Neural-network predictions for known or invented materials

* amorphous Hf50Si28Mg22 oxide: ML-r2SCAN (remark: a learned potential made the glass) static dielectric constant 12.3
* non-crystalline Hf–Si–Ti–O (15.7 at.% Hf, 12.7 at.% Si, 5 at.% Ti and 66.7 at.% O): ML-r2SCAN (remark: a learned potential made the glass) static dielectric constant 11.6
* non-crystalline Si–In–W–O (13.3 at.% Si, 12.9 at.% In, 7 at.% W and 66.8 at.% O): ML-r2SCAN (remark: a learned potential made the glass) static dielectric constant 9.0
* amorphous La39Zr27Ta20Bi14 oxide: ML-r2SCAN (remark: a learned potential made the glass) static dielectric constant 23.9
* amorphous Zr39Hf27Al25Si9 oxynitride with 11% N: ML-r2SCAN (remark: a learned potential made the glass) static dielectric constant 17.6
* non-crystalline Al–Sr–O–N (30.5 at.% Al, 18.7 at.% Sr, 23.9 at.% O and 27 at.% N): ML-r2SCAN (remark: a learned potential made the glass) static dielectric constant 12.0
* non-crystalline Ti–Ge–P–O (19.6 at.% Ti, 8.8 at.% Ge, 4.2 at.% P and 67.4 at.% O): ML-r2SCAN (remark: a learned potential made the glass) static dielectric constant 14.5
* amorphous C74H20B6 at 2.814 g/cm³: ML-r2SCAN (remark: a learned potential made the glass) static dielectric constant 10.2
* amorphous Nb39Co38Sc23 oxynitride with 50% N: ML-r2SCAN (remark: a learned potential made the glass) static dielectric constant 25.5
* amorphous W93Zn7 oxide: ML-r2SCAN (remark: a learned potential made the glass) static dielectric constant 11.7
* non-crystalline Ta–Ga–Si–O (26.1 at.% Ta, 2.1 at.% Ga, 1.2 at.% Si and 70.7 at.% O): ML-r2SCAN (remark: a learned potential made the glass) static dielectric constant 17.0
* non-crystalline AsTeSe (atomic ratio As:Te:Se = 41:24:35): ML-r2SCAN (remark: a learned potential made the glass) static dielectric constant 16.0
* non-crystalline B–Al–Mg–Si–O–N (31.42 at.% B, 9.11 at.% Al, 4.1 at.% Mg, 0.91 at.% Si, 29.95 at.% O and 24.51 at.% N): ML-r2SCAN (remark: a learned potential made the glass) static dielectric constant 6.01
* non-crystalline La–Zr–Al–O (25.8 at.% La, 10.2 at.% Zr, 1.9 at.% Al and 62 at.% O): ML-r2SCAN (remark: a learned potential made the glass) static dielectric constant 25.1
* non-crystalline SeS (atomic ratio Se:S = 59:41): ML-r2SCAN (remark: a learned potential made the glass) static dielectric constant 6.34
* non-crystalline Ti–Zr–Nb–O (17 at.% Ti, 11.8 at.% Zr, 3.9 at.% Nb and 67.3 at.% O): ML-r2SCAN (remark: a learned potential made the glass) static dielectric constant 27.1